Estimates, from a fitted model

Table. ML-estimated Debye temperature [K].
Sn2W3: 291
Ca2O6SbY: 537
Nb0.28Zr0.72: 185
Lu3Ga5O12: 505
CdIn7Ir3La3: 204
CdPPt5: 235
CuMgSmTe3: 200
Cr0.8Ga1.2Mn3SiTm3: 308
Mn3NiS7: 353
Bi9Eu9Zn4: 162
Au4GeP10: 325
CoEu4Li: 145
Zr3Sb2: 257
Tm0.7Dy0.3P2: 354
Cs3F8KTi: 214
Ge2Sm2Te7: 175
Cs5AuCl8: 124
Fe0.92Ru0.08: 441
Ti2CSe (space group P63/mmc): 619
DyGa2Cu: 332
RbI3: 91.2
AlCoY: 359
Fe5Bi3O12: 356
B9Mg2Y (space group P63/mmc): 894
Li4CoSbO6: 575
Cu0.9Ag0.1: 319
GeRu2Y: 365
Cu2ZnSn0.81Si0.19S4: 317
Ba0.02Sr0.98Co2As2 (space group I4/mmm): 269
NaIn2Au4: 154
SrPt5In3 (space group Cmcm): 222
CrHfB3: 720